Estimates, from a fitted model

# ML-estimated highest phonon frequency [THz]; ML-estimated melting point T_m [K]
SrBa₂TeO₆: 22.3 2300
IrMnBa₂O₆: 20.5 1700
La₂EuSe₄: 5.78 1900
INO: 45.4 320
CaN₄Sb₁₂ (space group Im-3): 14.0 840
K₀.₉₈Ca₀.₀₁FeMn₀.₀₂Zn₀.₀₁S₁.₉₉: 12.2 1100
Hf₂CN₄: 64.7 2000
CoLa₆O₁₁: 18.8 2100
NbMnO₃ (space group Pc): 21.5 1800
Sn₂SCl₂: 8.84 690
Cs₂Hf₀.₉₉Re₀.₀₁Cl₆: 9.59 1100
ZnMnPr₂O₅: 19.2 1900
NaBi₂Sb₂AuS₈: 10.4 890
LiBr₀.₉Cl₀.₁: 6.05 800
K₂.₆Al₀.₂₀₅₈Ga₀.₀₀₄₂O₄: 27.6 840
Cd2Ge2O4 (space group P21/c): 19.5 1200
PdCdK₃F₉: 17.1 910
SnCO₄: 49.0 1200
Li2Ba12TeP6O7: 18.3 1500
TaErEu₂O₆: 21.2 2300
Hg₀.₇₉Cd₀.₂₁Te: 4.52 940
FeMoO11Ru3Sr2: 23.5 1500
Nd2Ge2O7: 25.3 1700
Re₃Sr₅BrO₁₅: 28.9 1500